Co₀.₅₃Mg₀.₂₂Sn₀.₁₆Ti₀.₀₉ metallic glass by ML-r2SCAN meta-GGA (remark: a learned potential made the glass) -> density 6.43 g/cm³
Y3Ni3Si2 (space group Pnma), neutral Y vacancy, Y-rich by ML-r2SCAN meta-GGA -> defect formation energy 3.02 eV
Zn₂CaTe₂Se (space group Cmc2₁) by ML-r²SCAN+rVV10 -> predicted band gap 2.25 eV
platinum (space group I4̄3m), dilute solid solution of tungsten by ML-r2SCAN meta-GGA -> heat of solution from its element -1.99 eV
hexagonal Si₃N₄ (101̄0) contacted by orthorhombic AuSn₄ (001) by ML-r²SCAN+rVV10 with HSE06 band edges (remark: this method failed a lab check) -> electron barrier 3.93 eV
amorphous Y₀.₇Si₀.₃O₁.₄₁N₀.₁₆/SiGe interface by ML-r²SCAN with hybrid band edges (remark: a learned potential made the glass; this method failed a lab check) -> electron barrier 2.27 eV
a-Bi₀.₅₄In₀.₄₆Ox by ML-r²SCAN+rVV10 (remark: a learned potential made the glass) -> formation energy -1.54 eV/atom
GaAs₁₋ₓSbₓ (x = 0.125)/AlₓGa₁₋ₓAs (x = 0.8125) heterojunction on a (110) GaAs substrate by ML-HSE06 + spin-orbit coupling (remark: this method failed a lab check) -> electron barrier from the first layer into the second 0.19 eV
MoHgCuCaO₆ (space group R3) by ML-r2SCAN meta-GGA -> bulk modulus 108 GPa
Ca32Ce7ThN32 (space group P21/c) by ML-r2SCAN meta-GGA (remark: without LO-TO splitting) -> top optical phonon 594 cm-1
Al₂Cu₃YO₆ (space group C2/m) by ML-HSE06 hybrid DFT -> electronic permittivity 4.52
HfBa₂O₄ (space group P4/m), (110) slab, from the bulk band edges by ML-r2SCAN meta-GGA -> ionization energy 3.99 eV
lead metastannate (space group R3̄) by ML-r2SCAN meta-GGA -> bulk modulus 32.1 GPa
Ti3NiB5 (space group Immm) by ML-r2SCAN meta-GGA -> mean linear thermal expansion at 300 K 6.2 ppm/K
TiAgS₂ (space group P6₃/mmc) by ML-r²SCAN+rVV10 -> bulk modulus 82 GPa
CdGaSbSe (space group R3m), Sn on Sb's site, in the growth that favours it most by ML-r²SCAN+rVV10 with HSE06 band edges (remark: further charges may be stable) -> formation energy with Fermi level in mid gap 0.51 eV
CdH₂SCl₂ (space group Cmc2₁) by ML-r²SCAN+rVV10 -> mean electron mass 0.45 m_e
Mo₅TiN₆ (space group C2/m), (101̄) slab by ML-r2SCAN meta-GGA -> work function 3.46 eV
Sc₄Mg₂Si₅O₁₈ (space group Cccm), scandium-on-silicon antisite (Sc_Si) by ML-DD-RSH-CAM (remark: further charges may be stable) -> transition level above valence band (0/-1) 2.87 eV
Rh (111)/single-layer GeSe junction by ML-r²SCAN+rVV10 -> unrelaxed work of separation 2.42 J/m²
tetragonal ZrO₂ (001) contacted by cubic AuZn (100) by ML-r²SCAN+rVV10 with HSE06 band edges (remark: this method failed a lab check) -> electron barrier 0.87 eV
IrCoSb₆ (space group C2/m) by ML-r2SCAN meta-GGA -> shear modulus 66 GPa
NbC (100)/single-layer HfS₂ junction by ML-r²SCAN+rVV10 -> unrelaxed work of separation 0.94 J/m²
Sn₃Zn₃Cu₆Te₄S₈ (space group Cm), magnesium substituting for copper (Mg_Cu) by an ML model of the study of a defect (r²SCAN, against HSE06's band edges) (remark: further charges may be stable) -> defect's formation energy in mid-gap, under the growth that favours it 0.68 eV